Output of a DFT surrogate for materials that may not exist.

With ML-r2SCAN, quasi-harmonic to first order, we obtain for rhodium monoboride (space group #62) a mean linear thermal expansion coefficient at room temperature from r2SCAN of 7.3 ×10⁻⁶ K⁻¹.
Calculations on the (001) surface of Cu4AgAu3 (space group I4/mmm) with ML-r2SCAN+rVV10 yield a surface formation energy of 1.56 J m-2.
With ML-GGA-PBEsol, we obtain for the (100) surface of CsZnTl4 (space group Immm) a work function φ of 3.08 eV.
With ML-r2SCAN+rVV10, we obtain for Ni2SnCl6 (space group #163) an incompressibility of 28.4 GPa.
With an ML model of the study of adsorption in HSE06+D4 (starting from r2SCAN's structures), we obtain for the (10-14) surface of Al17InGa16As31P3 (space group R-3m) a HSE06+D4 adsorption energy of hydrogen of -0.04 eV.
Calculations on the InSe (0001) (P-6m2)/MgBe2N2 (0001) heterojunction with ML-r2SCAN+rVV10 with HSE06 band edges yield a ΔE_v (InSe relative to MgBe2N2) of -0.31 eV.
Calculations on the interface of Ga0.9375In0.0625As with In0.625Al0.0625Ga0.3125As0.625P0.375 (substrate: InP(110)) with ML-HSE06 + SOC (remark: this method failed a lab check) yield a ΔE_v (In0.0625Ga0.9375As relative to In0.625Al0.0625Ga0.3125As0.625P0.375) of 0.28 eV.
With ML-r²SCAN, we obtain for Sc7Zr8PbC16 (space group #2) an incompressibility of 180 GPa.
With ML-r²SCAN, we obtain for Li8TeO8 (space group #124) an incompressibility of 77 GPa.
Calculations on SrCaTi2O6 (space group #31) with ML-r²SCAN yield a formation energy from the elements of -3.45 eV atom⁻¹.
With ML-r²SCAN, we obtain for Sc12WMo3Te2O36 (space group #1) a static relative permittivity of 23.4.
With ML-r²SCAN, we obtain for BaPbIrO4 (space group #19) (remark: without LO-TO splitting) a highest phonon wavenumber at q = 0 (without LO–TO splitting) of 697 cm⁻¹.
With ML-HSE06, we obtain for the (11-23) surface of BaAl2O4 (space group R-3m) (from the bulk band edges) an ionization energy of 6.53 eV.
With ML-r²SCAN, we obtain for YCuPb (space group #186) a shear elastic modulus of 51 GPa.
With ML-r2SCAN+rVV10 with HSE06 band edges, we obtain for Pm-3m MgAg(100) on Pna21 ZnGeN2(010) (remark: this method failed a lab check) an n-type SBH of 1.21 eV.
Calculations on the interface of GaP0.125As0.875 with In0.125Al0.875P0.75Sb0.25 (substrate: GaAs(001)) with ML-HSE06 + SOC (remark: this method failed a lab check) yield a ΔE_v (GaAs0.875P0.125 relative to In0.125Al0.875P0.75Sb0.25) of 0.23 eV.
With ML-r²SCAN, we obtain for Sr2SbGaO6 (space group #225) an incompressibility of 172 GPa.
With ML-r2SCAN with HSE06's shift, we obtain for aluminum lanthanum oxynitride glass (La/(Al+La) = 0.37, N/(N+O) = 0.2) (remark: a learned potential made the glass; this method failed a lab check) an estimated Tauc gap of 4.34 eV.
Calculations on amorphous Ta67Ba21Al8Zr4 oxide with ML-r2SCAN with HSE06's shift (remark: a learned potential made the glass; this method failed a lab check) yield an estimated Tauc gap of 4.87 eV.
With ML-r²SCAN, we obtain for MnTh2P4 (space group #139) an incompressibility of 107 GPa.
With ML-HSE06 on a learned potential's paths, we obtain for interstitial thallium (Tl_i) diffusion in Tl3NbS4 (space group #217) (ion charge: 1, path: the easiest) a diffusion barrier of 0.05 eV.
Calculations on an indium-on-zinc antisite in Zn3InScO6 (space group #160) with ML-r2SCAN with HSE06 band edges (remark: further charges may be stable) yield an ε(1+/0) − E_v of 3.14 eV.
Calculations on an aluminum vacancy defect in Ba2Al2Te5 (space group #15) (optimal growth conditions for forming the defect) with ML-r2SCAN with HSE06 band edges (remark: further charges may be stable) yield a defect formation energy at mid-gap of 0.83 eV.
With ML-r²SCAN, we obtain for the (10-10) face of ZrTi2N (space group #194) a work function φ of 3.82 eV.
With ML-r²SCAN, we obtain for the Al host with Sc solute at T = 800 K a ΔG_seg at grain boundaries of -0.36 eV.
With ML-HSE06, we obtain for the (12-32) surface of Ba3LaScS6 (space group R-3c) (from the bulk band edges) an ionization energy of 5.11 eV.
With ML-r2SCAN+U+rVV10, we obtain for MnI2 (space group P-3m1) (remark: without LO-TO splitting) a highest phonon wavenumber at q = 0 (without LO–TO splitting) of 178 cm⁻¹.
With ML-r²SCAN, we obtain for ScNiSi on BeTe(001) an interfacial energy γ of 0.38 J m-2.
With ML-r2SCAN+rVV10, we obtain for Ge0.29Si0.13Sb0.14Te0.44 glass (remark: a learned potential made the glass) a Young modulus of 28.7 GPa.
With ML-r²SCAN, we obtain for Y2Sc8Ga2O5 (space group P4/mmm) a formation energy from the elements of -2.08 eV atom⁻¹.
With ML-GGA-PBEsol, we obtain for Sm18Fe8Ir3 (space group C222) a formation energy from the elements of -0.14 eV atom⁻¹.
Calculations on bilayer CsHg5Cl11 with ML-r2SCAN+rVV10 (remark: this method failed a lab check) yield a work of adhesion (W_ad) of 0.375 J m-2.